Read every value below as a machine-learned estimate of what the stated method would give, not as a calculation or measurement. Some random noise has been added.

In this work, the capture energy (drop in energy on adding one neutral interstitial to the neutral cluster) for an extra Mo atom between lattice sites held at a cluster of four Sb substituted next to a vacancy in Si at the ML-predicted HSE06 level is 1.3 eV.
In this work, the neutral-pair binding energy for the Nb-on-B substitution next to interstitial Pt in BAs (F-43m) at the ML-predicted HSE06 level is 2.7 eV.
Result for Sb on the Se sublattice as a nearest neighbour of a single Na atom replacing Zn in ZnSe (F-43m), ML-predicted HSE06 level, neutral-pair binding energy: 0.5 eV.
Modelling a single H interstitial at the plane of contact between C49-TiSi2 and Ge(001) (remark: an idealized interface) with ML-predicted r2SCAN, one finds that the energy of segregation (dopant at the optimal interface site minus dopant in the semiconductor) is -1.4 eV.
For reference, the ML-predicted HSE06 pairwise binding energy for the Y-on-Mo substitution in the first coordination shell of the Sb-on-S substitution in bulk 2H-MoS2 (remark: all defects neutral) is -0.2 eV.
For the work of adhesion (energy per area to part the interface into relaxed surfaces, leaving the impurity where the energy is lower) of the Co(0001)/pseudobrookite-type Ta3N5(011) stack with C at 0.29 monolayer coverage between the layers (remark: not checked against measurements), ML-predicted r2SCAN yields 1.9 J/m2.
We consider a single Cd atom replacing Ge with substitutional Nb on the Ge site as its nearest neighbour in SiGe (F-43m), for which the ML-predicted HSE06 binding energy (drop in energy from two distant neutral defects to one neutral pair) is 1.7 eV.
The value we adopt for the ML-predicted r2SCAN segregation energy per dopant atom of a single Zr interstitial where CaGe meets Si(110) (remark: an idealized interface) is about -1.3 eV.
Modelling the Se_Si substitutional defect at the Si(001) face beneath a layer of amorphous Sc0.8Y0.2O1.5 (remark: an idealized interface; a learned potential made the glass) with ML-predicted r2SCAN, one finds that the best-site segregation energy (interface minus semiconductor interior) is -0.4 eV.
In the case of Rh on Si(111) with an extra Ni atom between lattice sites at the interface (remark: an idealized interface), the interface segregation energy from ML-predicted r2SCAN is -2.2 eV.
Going by ML-predicted r2SCAN, the minimum segregation energy (interface minus semiconductor interior, at the most favourable site) for Sn at a site normally held by Si at the boundary between Si(111) and a film of CrGe (remark: an idealized interface) should be about -0.5 eV.
For the Co(0001)/Ti-ended tetragonal perovskite-type PbTiO3(100) stack with 10.7 atoms of Mn per square nanometre between the layers (remark: not checked against measurements), ML-predicted r2SCAN gives the work of separation (relaxed, with the impurity staying on whichever surface gives the lower energy) as 2.27 J/m².
Using ML-predicted HSE06, we find that the binding energy (cost of moving the two defects far apart, all species neutral) for interstitial Al with the Bi_Zn substitutional defect as its nearest neighbour in wurtzite ZnO is 0.40 eV.
The entry for the Zn_Ge substitutional defect where CoSi meets Ge(001) (remark: an idealized interface) records the ML-predicted r2SCAN dopant segregation energy (best interface site relative to the semiconductor interior, negative if the interface is preferred) as -1.0 eV.
